Approximate values from a learned model for known or invented materials (not simulated directly):

We ran ML-r²SCAN+rVV10 on Bi3InBa3(10-11) surface (#176) and found that its ionization energy is 3.41 eV.
We ran ML-r²SCAN+rVV10 on two-layer PtI2 (remark: this method failed a lab check) and found that its work of separation is 0.313 J/m².